Machine-learning estimates, not calculations

We ran ML-r²SCAN+rVV10 on Ni<sub>3</sub>Ge (110) on Zr<sub>9</sub>S<sub>2</sub> (101) and found that its work of separation per unit area is 4.56 J/m².

We ran ML-r²SCAN+rVV10 on Ti<sub>6</sub>O (0001) on Mg (10-11) and found that its work of separation per unit area is 2.54 J/m².

When Ti<sub>2</sub>GaC (0001) on Li (100) is calculated with ML-r²SCAN+rVV10, the work of separation per unit area is 1.94 J/m².

When a La (001)/RhSi (001) (FeSi structure) stack is calculated with ML-r²SCAN+rVV10 (remark: this method has passed no lab check, and failed one on pairs that react), the interface separation energy is 2.93 J/m².

We ran ML-r²SCAN+rVV10 on Nb<sub>6</sub>C<sub>5</sub> (11-1) on PdCoO<sub>2</sub> (0001) and found that its work of separation per unit area is 4.46 J/m².

We ran ML-r²SCAN+rVV10 on Pm-3m FeNi3(111) on P-3m1 BaMg2P2(0001) (remark: this method failed a lab check: work of separation) and found that its work of separation per unit area is 1.88 J/m².

When a Zn (0001)/Li<sub>3</sub>PO<sub>4</sub> (010) (lithiophosphate structure) stack is calculated with ML-r²SCAN+rVV10 (remark: this method failed a lab check: a work of adhesion's change between two substrates), the interface separation energy is 0.46 J/m².

We ran ML-r²SCAN+rVV10 on Pnma NiSi(001) on P63/mmc PtSn(10-11) and found that its work of separation per unit area is 2.87 J/m².

When Tb (0001) on cubic ZrO<sub>2</sub> (111) is calculated with ML-r²SCAN+rVV10 (remark: this method failed a lab check: work of separation), the work of separation per unit area is 1.81 J/m².

We ran ML-r²SCAN+rVV10 on P63mc InN(11-20) on Pm-3m KMgF3(110) and found that its work of separation per unit area is 0.87 J/m².

We ran ML-r²SCAN+rVV10 on PbTi<sub>3</sub>O<sub>7</sub> (001) on LuTaO<sub>4</sub> (010) and found that its work of separation per unit area is 1.21 J/m².

We ran ML-r²SCAN+rVV10 on Ag (110) on WN (10-12) and found that its work of separation per unit area is 2.62 J/m².

We ran ML-r²SCAN+rVV10 on Ti (0001) on CuMnAs (001) and found that its work of separation per unit area is 4.25 J/m².

We ran ML-r²SCAN+rVV10 on Ti<sub>2</sub>AlC (0001) on RuAs<sub>2</sub> (001) (remark: this method failed a lab check: work of separation) and found that its work of separation per unit area is 4.55 J/m².

We ran ML-r²SCAN+rVV10 on LaCuO<sub>3</sub> (10-14) on Hf<sub>3</sub>Te<sub>2</sub> (001) and found that its work of separation per unit area is 1.37 J/m².

When a Mg (0001)/Nb<sub>2</sub>C (01−12) (anti-CdI2 structure) stack is calculated with ML-r²SCAN+rVV10 (remark: this method has passed no lab check, and failed one on pairs that react), the interface separation energy is 2.3 J/m².

When P-421m AgYTe2(100) on P63/mmc WSe2(0001) is calculated with ML-r²SCAN+rVV10, the work of separation per unit area is 0.2 J/m².

When Pnma BaCO3(101) on I41/a SrWO4(001) is calculated with ML-r²SCAN+rVV10, the work of separation per unit area is 0.71 J/m².

We ran ML-r²SCAN+rVV10 on I41/amd YSi2(001) on Fd-3m C(100) (remark: this method failed a lab check: work of separation) and found that its work of separation per unit area is 3.8 J/m².

We ran ML-r²SCAN+rVV10 on cubic NbN (100) on NbO (110) and found that its work of separation per unit area is 1.79 J/m².

When Li<sub>2</sub>S (110) on trigonal Si<sub>3</sub>N<sub>4</sub> (10-10) is calculated with ML-r²SCAN+rVV10, the work of separation per unit area is 1.85 J/m².

We ran ML-r²SCAN+rVV10 on Ibam Ba2ZnAs2(010) on P42/mnm MgH2(110) and found that its work of separation per unit area is 0.51 J/m².

We ran ML-r²SCAN+rVV10 on an Au (001)/Mo<sub>2</sub>N (100) (anti-anatase structure) stack (remark: this method has passed no lab check, and failed one on pairs that react) and found that its interface separation energy is 2.78 J/m².

We ran ML-r²SCAN+rVV10 on NiTe<sub>2</sub> (0001) on AgGaS<sub>2</sub> (101) (remark: this method failed a lab check: work of separation) and found that its work of separation per unit area is 0.44 J/m².